Sn₂PO₄Cl (space group P1̄) | ML-r2SCAN (remark: without LO-TO splitting) | highest phonon wavenumber at q = 0 (without LO–TO splitting): 1093 cm^-1
PbMgLa₂O₆ (space group P2₁/c) | ML-r2SCAN+U (remark: without LO-TO splitting) | highest phonon wavenumber at q = 0 (without LO–TO splitting): 594 cm^-1
ScZnRbS₃ (space group Cmcm) | ML-r2SCAN (remark: without LO-TO splitting) | highest phonon wavenumber at q = 0 (without LO–TO splitting): 359 cm^-1
CaCl₂F₈ (space group C2/c) | ML-r2SCAN (remark: without LO-TO splitting) | highest phonon wavenumber at q = 0 (without LO–TO splitting): 668 cm^-1
U₂MgCa₃N₆ (space group C2/m) | ML-r2SCAN (remark: without LO-TO splitting) | highest phonon wavenumber at q = 0 (without LO–TO splitting): 616 cm^-1
HfFeO(PO4) (space group P21/c) | ML-r2SCAN+U (remark: without LO-TO splitting) | highest phonon wavenumber at q = 0 (without LO–TO splitting): 1105 cm^-1
Al₃Fe₂Nd₃O₁₂ (space group Ia3̄d) | ML-r2SCAN+U (remark: without LO-TO splitting) | highest phonon wavenumber at q = 0 (without LO–TO splitting): 802 cm^-1
CdMg₂O₃ (space group P3̄m1) | ML-r2SCAN (remark: without LO-TO splitting) | highest phonon wavenumber at q = 0 (without LO–TO splitting): 589 cm^-1
Ru₇Rh (space group Fm3̄m) | ML-r2SCAN (remark: without LO-TO splitting) | highest phonon wavenumber at q = 0 (without LO–TO splitting): 245 cm^-1
Mg₃B₇O₁₃F (space group R3c) | ML-r2SCAN (remark: without LO-TO splitting) | highest phonon wavenumber at q = 0 (without LO–TO splitting): 1343 cm^-1
Li₃C₂Br (space group Cm) | ML-r2SCAN+U+rVV10 (remark: without LO-TO splitting) | highest phonon wavenumber at q = 0 (without LO–TO splitting): 1883 cm^-1
In₆AsO₁₂ (space group R3̄) | ML-r2SCAN (remark: without LO-TO splitting) | highest phonon wavenumber at q = 0 (without LO–TO splitting): 709 cm^-1
FeRhAs (space group P6̄2m) | ML-r2SCAN (remark: without LO-TO splitting) | highest phonon wavenumber at q = 0 (without LO–TO splitting): 276 cm^-1
Cd₈Al₁₂Ge₂O₂₉ (space group Pc) | ML-r2SCAN (remark: without LO-TO splitting) | highest phonon wavenumber at q = 0 (without LO–TO splitting): 901 cm^-1
NaHS (space group P6̄m2) | ML-r2SCAN (remark: without LO-TO splitting) | highest phonon wavenumber at q = 0 (without LO–TO splitting): 2354 cm^-1
SrTi(PO4)2 (space group C2/m) | ML-r2SCAN (remark: without LO-TO splitting) | highest phonon wavenumber at q = 0 (without LO–TO splitting): 1196 cm^-1
PtF₄ (space group P2/c) | ML-r2SCAN+rVV10 (remark: without LO-TO splitting) | highest phonon wavenumber at q = 0 (without LO–TO splitting): 679 cm^-1
DyNiSi2 (space group Cmcm) | ML-r2SCAN (remark: without LO-TO splitting) | highest phonon wavenumber at q = 0 (without LO–TO splitting): 430 cm^-1
Ga₇InSe₁₁ (space group Immm) | ML-r2SCAN+rVV10 (remark: without LO-TO splitting) | highest phonon wavenumber at q = 0 (without LO–TO splitting): 312 cm^-1
GaRbK₂Cs₃Sb₃ (space group P1̄) | ML-r2SCAN+rVV10 (remark: without LO-TO splitting) | highest phonon wavenumber at q = 0 (without LO–TO splitting): 208 cm^-1
WSrBa₂O₆ (space group P2₁/c) | ML-r2SCANh (remark: without LO-TO splitting) | highest phonon wavenumber at q = 0 (without LO–TO splitting): 815 cm^-1
FeNa₄O₃ (space group Cc) | ML-r2SCAN (remark: without LO-TO splitting) | highest phonon wavenumber at q = 0 (without LO–TO splitting): 620 cm^-1
Tb2Zr2O7 (space group Fd-3m) | ML-r2SCAN (remark: without LO-TO splitting) | highest phonon wavenumber at q = 0 (without LO–TO splitting): 781 cm^-1
Li₂O (space group P3̄) | ML-r2SCAN (remark: without LO-TO splitting) | highest phonon wavenumber at q = 0 (without LO–TO splitting): 656 cm^-1
Zr3BN5 (space group P21/c) | ML-r2SCANh (remark: without LO-TO splitting) | highest phonon wavenumber at q = 0 (without LO–TO splitting): 1176 cm^-1
PbLi₂Cl₆ (space group P3̄1m) | ML-PBE0 (remark: without LO-TO splitting) | highest phonon wavenumber at q = 0 (without LO–TO splitting): 323 cm^-1
CaFeF4 (space group I4/mcm) | ML-r2SCAN+U (remark: without LO-TO splitting) | highest phonon wavenumber at q = 0 (without LO–TO splitting): 474 cm^-1
ZnLiRb₂F₆ (space group R3̄m) | ML-r2SCAN (remark: without LO-TO splitting) | highest phonon wavenumber at q = 0 (without LO–TO splitting): 494 cm^-1
Ti₂FeMgO₇ (space group P1̄) | ML-r2SCAN+U (remark: without LO-TO splitting) | highest phonon wavenumber at q = 0 (without LO–TO splitting): 797 cm^-1
Mg₃Te₂Se (space group Imm2) | ML-r2SCAN+rVV10 (remark: without LO-TO splitting) | highest phonon wavenumber at q = 0 (without LO–TO splitting): 288 cm^-1
SrZnBaF6 (space group P-31c) | ML-r2SCAN+U (remark: without LO-TO splitting) | highest phonon wavenumber at q = 0 (without LO–TO splitting): 441 cm^-1
Ta₂O₅ (space group C2/c) | ML-r2SCAN (remark: without LO-TO splitting) | highest phonon wavenumber at q = 0 (without LO–TO splitting): 950 cm^-1